Crystal; Space group; System; Functional; Result
Dy₇AlS₅; Cmcm; -; ML-r2SCAN; V/N 22.7 A^3/atom
Pd7PaB2Te2; I4/mmm; -; ML-r2SCAN; volume-specific absorption cross-section σ_abs/V of a small sphere in H₂O (700–1350 nm) 4.95 μm²/μm³
ZnCoPtGa; F-43m; -; ML-r2SCAN; average interband ε₂ between 800 and 2500 nm 26.1
Ca₉Mg₃Rh₂Au₁₀; Cmmm; -; ML-r2SCAN; ω_p,max 4.09 eV
LaAu2GaSn; I-4m2; -; ML-r2SCAN; solar absorptance at zero transmittance 38.4 %
Mg2MnGeS4; Pmn21; at 300 K; ML-r2SCAN; percentage of κ_lat carried by phonon coherences 2.5
La2CoO4; P42/ncm; -; ML-r2SCAN + SOC; r²SCAN energy gap with spin-orbit interaction 1.33 eV
Cs2Bi2Ga2O7; P-3m1; -; ML-r2SCAN; cohesive energy per atom with spin-orbit coupling (SOC) 4.02 eV atom⁻¹
Fr₂InIrI₁₂; P2₁/c; -; ML-r2SCAN+U; energy separation to the next valence band of the same spin 0.007 eV
Cu₂Ga; Pnma; -; ML-r2SCAN; spectral extent of optical hyperbolicity 0.000 eV
NaAlOS; Cmce; -; ML-r2SCAN; total magnetic moment per atom 0.000 μ_B/atom
AuGa5S8; C2; -; ML-r2SCAN+rVV10; elastic constant C13 29 GPa